Machine-learning estimates, not calculations

ML-r2SCAN+rVV10 run on RbTmS2(10-14) on RbN3(112) finished: interface separation energy = 0.4 J/m^2
ML-r2SCAN+rVV10 run on Ru2Si(010) on K2O(110) (remark: this method failed a lab check: work of separation) finished: interface separation energy = 1.2 J/m^2